Estimates, from a fitted model

Columns: ML-estimated refractive index; ML-estimated melting temperature [kelvin]; ML-estimated θ_D [K]
Hg2Zn2SF6 1.79, 912, 225
Mn0.392Co0.588Fe0.01Ti0.97Sc0.04N2O6 2.01, 833, 372
Hg2O(SO4) 1.91, 829, 193
Eu2Sr2Rb2S3O15 1.69, 1281, 319
Na2S3C 1.89, 699, 249
YLiCO4 1.69, 1473, 485
Ca9V6SiO26 1.90, 1605, 477
Ag6S2BrO8F 1.85, 872, 173
N2H12MnBr4O2 1.70, 534, 248
ZnO0.6S0.4 2.14, 1833, 377
BaBr2O6.86Se0.14H2 1.68, 648, 236
Cu2Mn2S3O12 1.74, 956, 356
N2H8PbF6 1.53, 473, 271
Rb2ZnTe2H12O14 1.59, 680, 303
PrCr4KO14 1.99, 871, 284
CaMg0.95Fe0.05SiO4 1.62, 1904, 621